Estimates from a network trained on simulations (not calculations).

amorphous Fe–Y–P (51 at.% Fe, 7 at.% Y and 42 at.% P) / ML-r2SCAN (remark: a learned potential made the glass) / bond length (mean): 2.561 Å
amorphous hafnium scandium oxynitride (Hf0.67Sc0.33O0.716N0.746) / ML-r²SCAN+rVV10 (remark: a learned potential made the glass) / bond length (mean): 2.133 Å
amorphous Ag–Ge–Te (10 at.% Ag, 31 at.% Ge and 59 at.% Te) / ML-r²SCAN+rVV10 (remark: a learned potential made the glass) / bond length (mean): 2.753 Å
amorphous Si88Ti8Y4 oxynitride with 26% N / ML-r²SCAN+rVV10 (remark: a learned potential made the glass) / bond length (mean): 1.737 Å
molybdenum-palladium glass (80 at.% Mo and 20 at.% Pd) / ML-r2SCAN (remark: a learned potential made the glass) / bond length (mean): 2.851 Å
Sc–Al–Ni glass (68 at.% Sc, 20 at.% Al and 12 at.% Ni) / ML-r2SCAN (remark: a learned potential made the glass) / bond length (mean): 3.093 Å
amorphous Zn64Co23W13 oxide / ML-r²SCAN+rVV10 (remark: a learned potential made the glass) / bond length (mean): 1.966 Å
amorphous Hf45Si44In11 oxynitride with 49% N / ML-r²SCAN+rVV10 (remark: a learned potential made the glass) / bond length (mean): 2.001 Å
Ga–Sc glass (88 at.% Ga and 12 at.% Sc) / ML-r2SCAN (remark: a learned potential made the glass) / bond length (mean): 2.658 Å
amorphous Zr44N56 / ML-r2SCAN (remark: a learned potential made the glass) / bond length (mean): 2.347 Å
amorphous SnGaGeOx (Sn:Ga:Ge = 78:17:5) / ML-r²SCAN+rVV10 (remark: a learned potential made the glass) / bond length (mean): 2.035 Å
amorphous silicon hafnium oxynitride (Si0.66Hf0.34O0.819N0.787) / ML-r²SCAN+rVV10 (remark: a learned potential made the glass) / bond length (mean): 1.885 Å
amorphous Co75Hf25 oxide / ML-r²SCAN+rVV10 (remark: a learned potential made the glass) / bond length (mean): 2.047 Å
amorphous Si43Ta36Hf11Co10 oxide / ML-r²SCAN+rVV10 (remark: a learned potential made the glass) / bond length (mean): 1.847 Å
amorphous Ni47Ta26Ti14Te13 oxide / ML-r²SCAN+rVV10 (remark: a learned potential made the glass) / bond length (mean): 1.992 Å
Ag–As glass (84 at.% Ag and 16 at.% As) / ML-r²SCAN+rVV10 (remark: a learned potential made the glass) / bond length (mean): 2.784 Å
amorphous Sn97Cr3 oxide / ML-r²SCAN+rVV10 (remark: a learned potential made the glass) / bond length (mean): 2.066 Å
amorphous B47Al29Ti16N8 at 2.638 g/cm³ / ML-r²SCAN+rVV10 (remark: a learned potential made the glass) / bond length (mean): 2.016 Å
amorphous ZrNaOx (Zr:Na = 89:11) / ML-r²SCAN+rVV10 (remark: a learned potential made the glass) / bond length (mean): 2.159 Å
amorphous Al0.5Hf0.37Ti0.13Ox / ML-r²SCAN+rVV10 (remark: a learned potential made the glass) / bond length (mean): 1.960 Å
amorphous Ba52B33Si15 oxide / ML-r²SCAN+rVV10 (remark: a learned potential made the glass) / bond length (mean): 2.399 Å
amorphous silicon aluminum barium oxynitride (Si0.39Al0.37Ba0.24O0.499N0.718) / ML-r²SCAN+rVV10 (remark: a learned potential made the glass) / bond length (mean): 2.182 Å
amorphous Si–Te–Se–S (30 at.% Si, 22 at.% Te, 14 at.% Se and 34 at.% S) / ML-r²SCAN+rVV10 (remark: a learned potential made the glass) / bond length (mean): 2.292 Å
amorphous In0.71Sn0.11Ga0.1Zn0.08Ox / ML-r²SCAN+rVV10 (remark: a learned potential made the glass) / bond length (mean): 2.117 Å
amorphous tungsten tantalum oxynitride (W0.55Ta0.45O2.304N0.314) / ML-r²SCAN+rVV10 (remark: a learned potential made the glass) / bond length (mean): 1.923 Å
amorphous zirconium lanthanum oxynitride (Zr0.9La0.1O1.645N0.203) / ML-r²SCAN+rVV10 (remark: a learned potential made the glass) / bond length (mean): 2.184 Å
amorphous Hf–B–N–O (16 at.% Hf, 35 at.% B, 9 at.% N and 40 at.% O, 1.893 g/cc) / ML-r²SCAN+rVV10 (remark: a learned potential made the glass) / bond length (mean): 1.795 Å
amorphous Ca48Ni24Zr21B7 / ML-r2SCAN (remark: a learned potential made the glass) / bond length (mean): 3.370 Å
amorphous Pb–Ga–Se (8 at.% Pb, 4 at.% Ga and 88 at.% Se) / ML-r²SCAN+rVV10 (remark: a learned potential made the glass) / bond length (mean): 2.469 Å
amorphous TaTiGeOx (Ta:Ti:Ge = 82:10:8) / ML-r²SCAN+rVV10 (remark: a learned potential made the glass) / bond length (mean): 1.939 Å
amorphous Al57Ti24Li19 oxide / ML-r²SCAN+rVV10 (remark: a learned potential made the glass) / bond length (mean): 1.872 Å
Fe–Co–Nb glass (64 at.% Fe, 22 at.% Co and 14 at.% Nb) / ML-r2SCAN (remark: a learned potential made the glass) / bond length (mean): 2.633 Å